Task: estimate the ML-r²SCAN result for monoclinic PrAlSi₂ (Cm, monoclinic).
Answer: electrical resistivity at 300 K 36 uOhm cm

Task: estimate the ML-r²SCAN result for Y4HfIn3N6 (C2/m).
Answer: electrical resistivity at 300 K 35 uOhm cm

Q: What does ML-r²SCAN give for cubic HoRh₂ (Fd3̄m, cubic)?
A: The electrical resistivity at 300 K is 28 uOhm cm.

Task: estimate the ML-PBEsol with spin–orbit coupling result for hexagonal WCo₃ (P6̄m2, hexagonal).
Answer: electrical resistivity at 300 K 33 uOhm cm